GdOCl (P4/nmm) by ML-r2SCAN+rVV10 and r2SCAN → electron Fröhlich coupling constant 5
ordered Mg0.5Zn0.5SnF3 (Fm-3m, #225) by ML-r2SCAN → electron Fröhlich coupling constant 4
potassium tin sulfide (K2Sn2S5) (Pmmm, #47) by ML-r2SCAN+rVV10 and r2SCAN → electron Fröhlich coupling constant 1.5
BaTiSi3O9 (P-6c2, #188) by ML-r2SCAN → electron Fröhlich coupling constant 9
sodium lithium tungsten nitride (Na3Li3WN4) (Pc, #7) by ML-r2SCAN → electron Fröhlich coupling constant 2.2
potassium indium hydride (K3InH6) (P2_1/c, #14) by ML-r2SCAN → electron Fröhlich coupling constant 2.4
PrGa3CuSi3Se11 (R-3) by ML-r2SCAN+rVV10 and r2SCAN → electron Fröhlich coupling constant 1.2
Ca3AlO4F (I4/mcm, #140) by ML-r2SCAN → electron Fröhlich coupling constant 2.9